Rough figures, taken from calculations and perturbed at random

Q: What does approximate hybrid DFT (HSE06) give for Mg on Al's site next to interstitial H in α-Al2O3 (R-3c)?
A: The complex binding energy (Mg_Al⁻ + H_i⁻ ⇌ (Mg_Al-H_i)²⁻, positive means attraction) is 0.03 eV.

Task: estimate the approximate hybrid DFT (HSE06) result for Sr on Hf's site next to interstitial Cu in monoclinic HfO2 (P21/c) (remark: the host may rearrange around Sr_Hf–Cu_i(-3)).
Answer: complex binding energy (Sr_Hf²⁻ + Cu_i⁻ ⇌ (Sr_Hf-Cu_i)³⁻, positive means attraction) -0.26 eV

Task: estimate the approximate hybrid DFT (HSE06) result for Hf on Ga's site next to Zr on Ga's site in β-Ga2O3 (C2/m).
Answer: complex binding energy (Hf_Ga⁺ + Zr_Ga⁺ ⇌ (Hf_Ga-Zr_Ga)²⁺, positive means attraction) -0.15 eV

Q: What does approximate hybrid DFT (HSE06) give for a pair made of a carbon-on-nitrogen substitution and a nitrogen vacancy (CN–VN) in zinc-blende boron nitride (remark: C_N–v_N can rearrange into a lower defect; v_N can rearrange into a lower defect)?
A: The complex binding energy (C_N⁻ + V_N⁰ ⇌ (C_N-V_N)⁻, positive means attraction) is -0.06 eV.

Q: What does approximate hybrid DFT (HSE06) give for a pair made of a tantalum-on-hafnium substitution and interstitial oxygen (Ta_Hf–O_i) in ordered Hf0.5Zr0.5O2 (Pc) (ordered alloy structure) (remark: the host may rearrange around Ta_Hf–O_i(-3))?
A: The triple acceptor level (2-/3-) above Ev is 5.01 eV.

Q: What does approximate hybrid DFT (HSE06) give for a pair made of a copper-on-gallium substitution and a hydrogen interstitial defect (Cu_Ga–H_i) in GaAs (gallium arsenide)?
A: The complex binding energy (neutral pair from neutral constituents, positive means attraction) is 1.78 eV.

Task: estimate the approximate hybrid DFT (HSE06) result for a pair made of a hydrogen interstitial defect and a hydrogen interstitial defect (H_i–H_i) in zinc-blende ZnS (F-43m).
Answer: transition level (2+/0) below Ec 3.06 eV

Q: What does approximate hybrid DFT (HSE06) give for a pair made of a sodium-on-calcium substitution and a fluorine vacancy (NaCa–VF) in cubic calcium fluoride?
A: The complex binding energy (Na_Ca⁻ + V_F⁺ ⇌ (Na_Ca-V_F)⁰, positive means attraction) is 0.58 eV.

Q: What does approximate hybrid DFT (HSE06) give for a pair made of a germanium-on-lanthanum substitution and interstitial oxygen (Ge_La–O_i) in hexagonal lanthanum oxide (P-3m1)?
A: The complex binding energy (Ge_La⁺ + O_i⁰ ⇌ (Ge_La-O_i)⁺, positive means attraction) is 0.25 eV.

Task: estimate the approximate DFT (r2SCAN) result for argon diffusing interstitially in TiO2 (titanium dioxide) (I41/amd) (anatase, q=0).
Answer: three-dimensional migration energy 0.6 eV

Q: What does approximate hybrid DFT (HSE06) give for Au on Si's site next to Se on Si's site in diamond cubic Si (Fd-3m)?
A: The complex binding energy (Fermi energy at mid-gap, positive means attraction) is 1.9 eV.

Task: estimate the approximate hybrid DFT (HSE06) result for a pair made of a fluorine-on-oxygen substitution and a strontium-on-zirconium substitution (FO–SrZr) in monoclinic zirconia (remark: the host may rearrange around F_O–Sr_Zr(+1); the host may rearrange around Sr_Zr(0)).
Answer: complex binding energy (F_O⁺ + Sr_Zr⁰ ⇌ (F_O-Sr_Zr)⁺, positive means attraction) 0.33 eV

Q: What does approximate hybrid DFT (HSE06) give for Be on Si's site in 3C-SiC (F-43m)?
A: The double acceptor level (-/2-) above Ev is 1.41 eV.

Q: What does approximate hybrid DFT (HSE06) give for migration of the Bi_Ge–V_Ge pair in Ge (germanium) (q=-2, unpaired electrons: 1) (remark: At the lowest form or the saddle a carrier is only weakly bound, and spreads over much of the supercell; The program warned of excitonic_instability at the lowest form or on the highest hop, so an electronic state may not be the lowest)?
A: The three-dimensional migration energy is 1.37 eV.

Task: estimate the approximate hybrid DFT (HSE06) result for a pair made of a nitrogen-on-selenium substitution and a nitrogen-on-selenium substitution (NSe–NSe) in 2H-tungsten diselenide (P63/mmc) (remark: N_Se–N_Se(-2) has its parts in two layers).
Answer: complex binding energy (Fermi energy at the conduction band edge, positive means attraction) 0.15 eV

Q: What does approximate hybrid DFT (HSE06) give for a pair made of a sulfur-on-oxygen substitution and interstitial oxygen (S_O–O_i) in low quartz (silica)?
A: The complex binding energy (S_O⁰ + O_i²⁻ ⇌ (S_O-O_i)²⁻, positive means attraction) is 1.17 eV.

Task: estimate the approximate hybrid DFT (HSE06) result for a pair made of a nitrogen-on-oxygen substitution and a tantalum-on-tin substitution (NO–TaSn) in rutile tin dioxide (P42/mnm) (remark: N_O–Ta_Sn(+6) may not be converged; the host may rearrange around N_O–Ta_Sn(+6)).
Answer: transition level (6+/+) above Ev 0.25 eV

Q: What does approximate hybrid DFT (HSE06) give for a pair made of a manganese-on-gallium substitution and a scandium-on-gallium substitution (MnGa–ScGa) in GaN (gallium nitride)?
A: The complex binding energy (Mn_Ga²⁺ + Sc_Ga⁰ ⇌ (Mn_Ga-Sc_Ga)²⁺, positive means attraction) is 0.09 eV.

Task: estimate the approximate hybrid DFT (HSE06) result for In on Zn's site next to a vacancy of Zn in wurtzite ZnO (P63mc).
Answer: complex binding energy (neutral pair from neutral constituents, positive means attraction) 2.94 eV

Task: estimate the approximate hybrid DFT (HSE06) result for a pair made of substitutional silicon and substitutional silicon (SiC–SiC) in C (carbon) (Fd-3m).
Answer: transition level (0/2-) above Ev 5.35 eV

Q: What does approximate hybrid DFT (HSE06) give for a pair made of a molybdenum-on-indium substitution and a zinc-on-indium substitution (MoIn–ZnIn) in cubic indium oxide?
A: The complex binding energy (Mo_In²⁺ + Zn_In⁻ ⇌ (Mo_In-Zn_In)⁺, positive means attraction) is 0.6 eV.

Q: What does approximate hybrid DFT (HSE06) give for a pair made of a silver-on-cadmium substitution and an indium-on-cadmium substitution (AgCd–InCd) in CdTe (cadmium telluride)?
A: The complex binding energy (Fermi energy at mid-gap, positive means attraction) is 0.15 eV.

Q: What does approximate DFT (r2SCAN) give for antimony diffusing interstitially in YF3 (yttrium fluoride) (Pnma) (orthorhombic, q=-1) (remark: The r2SCAN search in 64 sites also met a path whose top is at only about 0.5 eV; The lowest form's or the saddle's largest moves, in the smaller cell and then in HSE06, add up to over 0.8 Å, so HSE06's value is less sure)?
A: The E_mig within the (0 1 0) plane is 0.87 eV.

Q: What does approximate hybrid DFT (HSE06) give for Ge on Al's site next to Ge on Al's site in wurtzite AlN (P63mc) (remark: the host may rearrange around Ge_Al–Ge_Al(-2))?
A: The complex binding energy (Ge_Al⁻ + Ge_Al⁻ ⇌ (Ge_Al-Ge_Al)²⁻, positive means attraction) is 0.22 eV.

Task: estimate the approximate hybrid DFT (HSE06) result for a pair made of a sulfur-on-phosphorus substitution and a hydrogen interstitial defect (S_P–H_i) in InP (indium phosphide).
Answer: complex binding energy (neutral pair from neutral constituents, positive means attraction) 0.89 eV

Task: estimate the approximate hybrid DFT (HSE06) result for a pair made of a silicon-on-scandium substitution and a silicon-on-scandium substitution (SiSc–SiSc) in C-type scandium oxide.
Answer: complex binding energy (Si_Sc⁻ + Si_Sc⁺ ⇌ (Si_Sc-Si_Sc)⁰, positive means attraction) 0.53 eV

Q: What does approximate hybrid DFT (HSE06) give for Al on Si's site next to a vacancy of O in ZrSiO4 (I41/amd)?
A: The complex binding energy (Fermi energy at mid-gap, positive means attraction) is 1.13 eV.